Output of a DFT surrogate for real and hypothetical materials (not simulated directly):

compound & theory & remark & hole barrier from the first layer into the second [eV] \\
\hline
AgTaO₃/BiAl₀.₂₅Sc₀.₇₅O₃ heterostructure, (001) orientation, at the in-plane lattice constant of CaHf₀.₂₅Sn₀.₇₅O₃ & an ML model of a dielectric-dependent hybrid+SOC & this method failed a lab check & -0.2 \\